Compound & Space group & Case & Method & Remark & Result \\
\hline
Na(110)/Al-terminated LiAlO$_{2}$(101) & - & - & ML-r²SCAN+rVV10 with HSE06 band edges & - & electron barrier height 1.94 eV \\
interface of AgTa$_{0.5}$Nb$_{0.5}$O$_{3}$ with KTa$_{0.75}$Nb$_{0.25}$O$_{3}$ on SrTiO$_{3}$(001) & - & - & an ML model of a dielectric-dependent hybrid with spin–orbit coupling & this method failed a lab check & conduction band offset (second layer relative to the first layer) 0.01 eV \\
LaSc$_{2}$Ni$_{2}$Te$_{4}$ & Cm & - & ML-DFT (r2SCAN) & - & intrinsic resistivity at 300 K 108 uOhm cm \\
Ra2InS3Br & P4/nmm & - & ML-DFT (r2SCAN) & - & predicted electronic band gap 2.07 eV \\
interface of InAlAs (In content 75%) with In$_{0.625}$Al$_{0.1875}$Ga$_{0.1875}$As on InP(001) & - & - & ML-HSE06 with spin–orbit coupling & this method failed a lab check & valence band offset (first layer relative to the second layer) 0.01 eV \\
AlGaAu$_{2}$F$_{12}$ & R-3 & - & ML-r²SCAN+U and HSE06 & - & ε$_{inf}$ 2.47 \\
Be$_{2}$SiSe$_{2}$Br$_{4}$ & Fdd2 & - & ML-DFT (r2SCAN) & - & shear modulus 7.5 GPa \\
Al & Fm-3m & dilute Ti solute & ML-DFT (r2SCAN) & - & impurity solution energy relative to its pure element -1.15 eV \\